Surrogate-model predictions for real and hypothetical materials.

Ce4Ni4As3S (P-6m2), Ce–Ni antisite pair, charge: 0
functional: ML-r²SCAN
energy required to interchange two atoms on nearby lattice sites: 3.9 eV

WCu2 (Immm)
functional: ML-r²SCAN
plasma energy: 5.7 eV